Surrogate-model predictions

Calculations on hexagonal Hf5Ge3 (0001) grown on rhombohedral RbLuSe2 (0001) with ML-predicted r²SCAN+rVV10 (remark: this method failed a lab check: work of separation) yield an interface separation energy of 0.78 J m-2.
Calculations on orthorhombic P (010) grown on orthorhombic Ba2ZnAs2 (010) with ML-predicted r²SCAN+rVV10 yield an interface separation energy of 0.59 J m-2.
With ML-predicted r²SCAN+rVV10, we obtain for cubic Nb3Sn (111) grown on rhombohedral La2GeI2 (0001) (remark: this method failed a lab check: work of separation) an interface separation energy of 0.8 J m-2.
Calculations on cubic TiRu (111) grown on hexagonal NbN (10-10) with ML-predicted r²SCAN+rVV10 yield an interface separation energy of 3.38 J m-2.
With ML-predicted r²SCAN+rVV10, we obtain for monoclinic MoO2 (100) grown on fluorite-type NiSi2 (110) an interface separation energy of 1.47 J m-2.
With ML-predicted r²SCAN+rVV10, we obtain for Fd-3m MgCu2(111) on R-3m Ba3P2O8(0001) (remark: this method failed a lab check: work of separation) an interface separation energy of 0.4 J m-2.
Calculations on P-3m1 Ag2F(01-11) on Im-3m V(110) with ML-predicted r²SCAN+rVV10 yield an interface separation energy of 3.54 J m-2.
Calculations on W (110) bonded to Si-terminated W5Si3 (110) with ML-predicted r²SCAN+rVV10 (remark: this method has passed no lab check, and failed one on pairs that react) yield a work of interfacial separation per unit area of 4.23 J m-2.
With ML-predicted r²SCAN+rVV10, we obtain for Pm-3m YB6(111) on I4/m Ti5Te4(100) an interface separation energy of 0.61 J m-2.
Calculations on CuPd(110) on TiSi(210) (FeB structure) with ML-predicted r²SCAN+rVV10 (remark: this method has passed no lab check, and failed one on pairs that react) yield a work of interfacial separation per unit area of 3.69 J m-2.
With ML-predicted r²SCAN+rVV10, we obtain for tetragonal Mo3B2 (100) grown on β-BaCu4S3 (021) (remark: this method failed a lab check: work of separation) an interface separation energy of 2.39 J m-2.
Calculations on monoclinic InGa3N4 (010) [wurtzite (11-20)] grown on orthorhombic Ta3N5 (110) with ML-predicted r²SCAN+rVV10 yield an interface separation energy of 1.81 J m-2.